Formula & Space group & Theory & Shear modulus [GPa] \\
\hline
GaZnY$_2$ & #123 & ML-DFT-r2SCAN & 41.3 \\